The numbers that follow are not calculations or measurements: all are machine-learned estimates of what the specified method would give. Some random noise has been added.

For the Ag(i)–C(i) pair in 2H-WSe2, the binding energy (positive if they attract) (between neutral defects) expected from ML-predicted HSE06 is 1.3 eV.
Going by ML-predicted r2SCAN, the work of adhesion (energy per area to part the interface into relaxed surfaces, leaving the impurity where the energy is lower) for a layer of Al(111) on a substrate of VB(101) with Cl at a dose of 4.4e14 cm^-2 sandwiched between them (remark: not checked against measurements) should be 0.99 J m-2.
According to ML-predicted HSE06, the binding energy of the added interstitial for a single Au interstitial held at a cluster of four As substituted next to a vacancy in diamond-cubic Ge (Fd-3m) (remark: all defects neutral) equals 3.4 eV.
Evaluating the relaxed separation work for Cu(111) in contact with Nb₂C(011̄1) across an interface containing H at a coverage of 0.67 ML (remark: this method has passed no lab check, and failed one on pairs that react) with ML-predicted r²SCAN+rVV10 gives about 2.3 J m-2.
The ML-predicted HSE06 number for the attachment energy (one extra neutral interstitial joining a neutral cluster, positive if bound) of a single Ni interstitial attached to a vacancy whose nearest neighbours include three Te in α-Ge is about 1.9 eV.
Next is the Nb(110)/tetragonal zirconia-structured HfO₂(101) stack with 0.44 ML of B between the layers (remark: this method failed a lab check: a work of adhesion's change between two substrates), where ML-predicted r²SCAN+rVV10 puts the work of adhesion (energy per area to part the interface into relaxed surfaces, leaving the impurity where the energy is lower) at 1.5 J m-2.
In the case of an interface between ZrAg and Si(001) containing a single Mg atom replacing Si (remark: an idealized interface), the segregation energy (best interface site versus semiconductor bulk, negative values favour pile-up) from ML-predicted r2SCAN is -3.6 eV.
The short answer is that the ML-predicted HSE06 binding energy (positive if they attract) (between neutral defects) for Co on Ge's site next to P on Ge's site in zinc-blende SiGe (F-43m, an ordered alloy) is 1.13 eV.
ML-predicted HSE06 predicts the incremental interstitial binding energy for an interstitial Cl atom held at the vacancy-centred Te4V cluster in diamond-cubic Ge (Fd-3m) (remark: all defects neutral) to be about 0.9 eV.
Entry for substitutional Ga on the Si site at the buried interface of TiSi₂-covered SiGe(110) (remark: an idealized interface): ML-predicted r2SCAN segregation energy = about -0.5 eV.
